Properties predicted by machine learning for real and hypothetical materials.

We ran ML-r2SCAN meta-GGA on a RhSc gate on a-Al₂O₃ (remark: a learned potential made the glass) and found that its work of separation with slabs frozen at the interface geometry is 3.1 J/m^2.
We ran ML-r2SCAN meta-GGA on largely disordered HfMo on amorphous HfO2 (remark: a learned potential made the glass) and found that its work of separation with slabs frozen at the interface geometry is 3.9 J/m^2.
When V3Au on amorphous Al2O3 is calculated with ML-r2SCAN meta-GGA (remark: a learned potential made the glass), the work of separation with slabs frozen at the interface geometry is 1.7 J/m^2.
When an Ir₃W gate on a-ZrO₂, with 4.5 O/nm² at the interface is calculated with ML-r2SCAN meta-GGA (remark: a learned potential made the glass), the work of separation with slabs frozen at the interface geometry is 2.8 J/m^2.
We ran ML-r2SCAN meta-GGA on a Ni₃In gate on a-SiO₂ (remark: a learned potential made the glass) and found that its work of separation with slabs frozen at the interface geometry is 0.2 J/m^2.
We ran ML-r2SCAN meta-GGA on a crystalline V₃SiN₄ gate on a-ZrO₂ (remark: a learned potential made the glass) and found that its work of separation with slabs frozen at the interface geometry is 2.1 J/m^2.
When crystalline Y3TaN4 on amorphous HfSiO4 with 2 O/nm² between them is calculated with ML-r2SCAN meta-GGA (remark: a learned potential made the glass), the work of separation with slabs frozen at the interface geometry is 2.8 J/m^2.
We ran ML-r2SCAN meta-GGA on a crystalline RuC gate on a-HfO₂, with 7 O/nm² at the interface (remark: a learned potential made the glass) and found that its work of separation with slabs frozen at the interface geometry is 2.5 J/m^2.